Values estimated by a neural network for materials that may not exist (not calculations)

* Ba2Ag4Al3Co [P-4m2]: ML-r²SCAN lowest plasma frequency ωp 2.22 eV
* ReGa3 [P42/mnm]: ML-r²SCAN lowest plasmon excitation energy 16.3 eV
* Mn1 Pd2 S3 Se1 Sn1 [Cm, #8], vacant S site: ML-r2SCAN with HSE06 band edges (remark: further charges may be stable) trap depth Ec − Et (0/−1) 0.20 eV
* Mn1 O6 Sr1 W1 [Pmmm, #47]: ML-r2SCAN+U shifted to the HSE06 gap long-wavelength birefringence 0.217